1. (11-20) YAgSi surface (P-62m, #189): an ML model of the study of adsorption in HSE06 (starting from r2SCAN's structures) adsorption energy of CO by HSE06 -1.4 eV
2. Al19.9Hf15.9Y8.4O19N36.8 glass: ML-r2SCAN with HSE06's shift (remark: a learned potential made the glass; this method failed a lab check) estimated Tauc gap 3.5 eV
3. (10-110) Co3V2In4Al surface (R-3m, #166): an ML model of the study of adsorption in HSE06 (starting from r2SCAN's structures) adsorption energy of H by HSE06 -0.7 eV
4. MoP5O15 (P2_1/m, #11): ML-r2SCAN+U+rVV10 mean electron mass 17 m_e